Task: estimate the ML-r2SCAN with HSE06 band edges result for nitrogen replacing selenium in Ga₂Se₃ (gallium selenide) (space group Cc) (remark: further charges may be stable).
Answer: (-/0) acceptor level above the valence band 0.28 eV

Q: What does ML-r2SCAN with HSE06 band edges give for carbon replacing phosphorus in Mg₂Si₂AsP₃ (space group C2) (remark: further charges may be stable)?
A: The (-/0) acceptor level above the valence band is 0.22 eV.

Task: estimate the ML-DD-RSH-CAM result for Sr on Se's site in Sr4SnSe2S3 (space group Imm2) (remark: further charges may be stable).
Answer: (-/0) acceptor level above the valence band 1.52 eV

Task: estimate the ML-DD-RSH-CAM result for the beryllium vacancy in Cu₂BeSiTe₄ (space group I4̄2m) (remark: further charges may be stable).
Answer: (-/0) acceptor level above the valence band 0.02 eV

Task: estimate the ML-HSE06 result for lithium replacing strontium in SrAg₂SiS₄ (space group I222) (remark: further charges may be stable).
Answer: (-/0) acceptor level above the valence band 0.00 eV

Q: What does ML-r2SCAN with HSE06 band edges give for Sn on P's site in Cd2GeSiP4 (space group I-4) (remark: further charges may be stable)?
A: The (-/0) acceptor level above the valence band is 0.94 eV.

Q: What does ML-r2SCAN with HSE06 band edges give for nitrogen replacing sulfur in K₃Sc₃ZrS₈ (potassium scandium zirconium sulfide) (space group R3̄m) (remark: further charges may be stable)?
A: The (-/0) acceptor level above the valence band is 0.33 eV.

Q: What does ML-HSE06 give for selenium replacing tellurium in Al₃Te₅ (aluminum telluride) (space group Pnnm) (remark: further charges may be stable)?
A: The (-/0) acceptor level above the valence band is 1.59 eV.

Q: What does ML-r2SCAN with HSE06 band edges give for carbon replacing oxygen in BaAg₂O₂ (barium silver oxide) (space group I4₁/amd) (remark: further charges may be stable)?
A: The (-/0) acceptor level above the valence band is 2.25 eV.

Q: What does ML-HSE06 give for sodium on the magnesium site in cubic NaMgF₃ (remark: further charges may be stable)?
A: The (-/0) acceptor level above the valence band is 1.21 eV.

Task: estimate the ML-HSE06 result for As on Se's site in SiSe2 (space group P21/c) (remark: further charges may be stable).
Answer: (-/0) acceptor level above the valence band 1.71 eV

Q: What does ML-r2SCAN with HSE06 band edges give for sulfur on the silicon site in SiS₂ (space group P2₁/c) (remark: further charges may be stable)?
A: The (-/0) acceptor level above the valence band is 2.47 eV.

Q: What does ML-r2SCAN+rVV10 with HSE06 band edges give for W vacancy in WSeO (space group P-6m2) (remark: further charges may be stable)?
A: The (-/0) acceptor level above the valence band is 0.77 eV.

Task: estimate the ML-HSE06 result for lithium replacing zinc in SrZnPF (space group P4/nmm) (remark: further charges may be stable).
Answer: (-/0) acceptor level above the valence band 0.03 eV

Q: What does ML-DD-RSH-CAM give for the sulfur vacancy in PtS₂ (platinum sulfide) (space group Ibam) (remark: further charges may be stable)?
A: The (-/0) acceptor level above the valence band is 1.36 eV.

Task: estimate the ML-r2SCAN+rVV10 with HSE06 band edges result for the sulfur vacancy in KScP₂S₆ (space group Fdd2) (remark: further charges may be stable).
Answer: (-/0) acceptor level above the valence band 3.08 eV